{"compound": "junction between In0.25Ga0.75Sb and In0.8125Al0.1875As, pseudomorphic on GaSb(001)", "method": "ML-HSE06 with spin–orbit coupling", "remark": "this method failed a lab check", "CBO (In0.8125Al0.1875As − In0.25Ga0.75Sb) [eV]": -0.55}
{"compound": "junction between In0.9375Ga0.0625As and In0.5625Al0.4375As0.6875Sb0.3125, pseudomorphic on GaSb(110)", "method": "ML-HSE06 with spin–orbit coupling", "remark": "this method failed a lab check", "CBO (In0.5625Al0.4375As0.6875Sb0.3125 − In0.9375Ga0.0625As) [eV]": 0.64}
{"compound": "In0.9375Al0.0625As0.5P0.5/In0.375Ga0.625As on In0.875Al0.125P(001)", "method": "ML-HSE06 with spin–orbit coupling", "remark": "this method failed a lab check", "CBO (In0.375Ga0.625As − In0.9375Al0.0625As0.5P0.5) [eV]": -0.12}
{"compound": "junction between InSb and In0.6875Ga0.3125As, pseudomorphic on InP(110)", "method": "ML-HSE06 with spin–orbit coupling", "remark": "this method failed a lab check", "CBO (In0.6875Ga0.3125As − InSb) [eV]": -0.34}
{"compound": "junction between In0.25Ga0.75As and Zn0.875Cd0.125S0.75Te0.25, pseudomorphic on AlP(001)", "method": "ML-HSE06 with spin–orbit coupling", "remark": "this method failed a lab check", "CBO (Zn0.875Cd0.125S0.75Te0.25 − In0.25Ga0.75As) [eV]": 0.22}
{"compound": "junction between CdSe0.375Te0.625 and Zn0.1875Cd0.8125Se0.25Te0.75, pseudomorphic on CdTe(110)", "method": "ML-HSE06 with spin–orbit coupling", "remark": "this method failed a lab check", "CBO (Zn0.1875Cd0.8125Se0.25Te0.75 − CdSe0.375Te0.625) [eV]": 0.09}
{"compound": "junction between GaAs0.875P0.125 and Ge, pseudomorphic on Si0.75Ge0.25(001)", "method": "ML-HSE06 with spin–orbit coupling", "remark": "this method failed a lab check", "CBO (Ge − GaAs0.875P0.125) [eV]": -0.03}
{"compound": "junction between Hg0.4375Mg0.5625Te and CdTe, pseudomorphic on In0.5625Ga0.4375Sb(001)", "method": "ML-HSE06 with spin–orbit coupling", "remark": "this method failed a lab check", "CBO (CdTe − Hg0.4375Mg0.5625Te) [eV]": 0.08}
{"compound": "Al0.0625Ga0.9375As/AlAs0.0625P0.9375 on GaAs(001)", "method": "ML-HSE06 with spin–orbit coupling", "remark": "this method failed a lab check", "CBO (AlAs0.0625P0.9375 − Al0.0625Ga0.9375As) [eV]": -0.35}
{"compound": "In0.1875Ga0.8125As0.5625P0.4375/Si on GaAs0.9375P0.0625(001)", "method": "ML-HSE06 with spin–orbit coupling", "remark": "this method failed a lab check", "CBO (Si − In0.1875Ga0.8125As0.5625P0.4375) [eV]": -0.68}
{"compound": "junction between In0.8125Al0.1875As0.5Sb0.5 and Al0.3125Ga0.6875As, pseudomorphic on InAs(001)", "method": "ML-HSE06 with spin–orbit coupling", "remark": "this method failed a lab check", "CBO (Al0.3125Ga0.6875As − In0.8125Al0.1875As0.5Sb0.5) [eV]": -0.05}
{"compound": "junction between In0.9375Ga0.0625As and In0.375Al0.4375Ga0.1875As0.4375Sb0.5625, pseudomorphic on GaSb(001)", "method": "ML-HSE06 with spin–orbit coupling", "remark": "this method failed a lab check", "CBO (In0.375Al0.4375Ga0.1875As0.4375Sb0.5625 − In0.9375Ga0.0625As) [eV]": 0.86}
{"compound": "junction between In0.875Al0.125As and In0.625Al0.375As, pseudomorphic on AlP0.3125Sb0.6875(001)", "method": "ML-HSE06 with spin–orbit coupling", "remark": "this method failed a lab check", "CBO (In0.625Al0.375As − In0.875Al0.125As) [eV]": 0.34}
{"compound": "Al0.75Ga0.25As/AlP on GaAs(001)", "method": "ML-HSE06 with spin–orbit coupling", "remark": "this method failed a lab check", "CBO (AlP − Al0.75Ga0.25As) [eV]": -0.57}
{"compound": "In0.5625Al0.4375As/Zn0.75Mg0.25S0.4375Te0.5625 on InP(001)", "method": "ML-HSE06 with spin–orbit coupling", "remark": "this method failed a lab check", "CBO (Zn0.75Mg0.25S0.4375Te0.5625 − In0.5625Al0.4375As) [eV]": 0.52}
{"compound": "Al0.75Ga0.25As0.8125P0.1875/GaAs0.8125P0.1875 on In0.0625Al0.375Ga0.5625As(001)", "method": "ML-HSE06 with spin–orbit coupling", "remark": "this method failed a lab check", "CBO (GaAs0.8125P0.1875 − Al0.75Ga0.25As0.8125P0.1875) [eV]": -0.07}